ML estimates for materials that may not exist:

[ML-r2SCAN meta-GGA] GeBr₂ in P-3m1, no. 164: electronic permittivity by r2SCAN = 5.58
[ML-HSE06+SOC] ZnTe/ZnTe₀.₇₅S₀.₂₅ interface, strained to GaSb (001) (remark: this method failed a lab check): hole barrier from the first layer into the second = 0.07 eV
[ML-HSE06 hybrid DFT] MgZn₂CdSe₄ in I-42m, no. 121, (3 2 1) face, from the bulk band edges: ionization potential = 6.44 eV
[ML-r²SCAN and HSE06] Cd₂(AsS₄)Cl in P1, no. 1: static dielectric constant = 8.5